| compound | space group | method | remark | result |
|---|---|---|---|---|
| CsRbBa2Zr2Nb2O12 | P-4m2 | ML-r2SCAN and HSE06 | - | electronic contribution to the dielectric constant 4.55 |
| KNaV2O6 | C2/c | ML-DFT-r2SCAN | - | optical dielectric constant calculated with r2SCAN 3.06 |
| monolayer PtSe2/ZrSiS | - | ML-r2SCAN+rVV10 with HSE06 band edges | this method failed a lab check | n-type Schottky barrier 0.83 eV |
| Si32Sb46Te22 glass (at.%) | - | ML-r2SCAN+rVV10 | a learned potential made the glass | Young's modulus of elasticity 34.9 GPa |